compound  symmetry  theory  result
Ag6Se2S  C2/c  ML-HSE  estimated band gap 0.84 eV
monoclinic FeZnAs2O7  P2_1/c, monoclinic  ML-r2SCAN+U  electron effective mass 0.39 m0